Estimated by a model fitted to DFT

[estimated r²SCAN+rVV10] KMnF3 (100) (Pm-3m) grown on CaCl2 (010) (Pnnm): interface separation energy = 0.64 J m-2
[estimated r²SCAN+rVV10] Ti3AlC2 (0001) (P6_3/mmc) grown on Ti2C (111) (Fd-3m): interface separation energy = 5.3 J m-2
[estimated r²SCAN+rVV10] Ag2SO4 (011) (Fddd) grown on SrP (10-10) (P-62m): interface separation energy = 1.95 J m-2
[estimated r²SCAN+rVV10] Ni2Si (100) (Pnma) grown on Cu (110) (Fm-3m): interface separation energy = 3.96 J m-2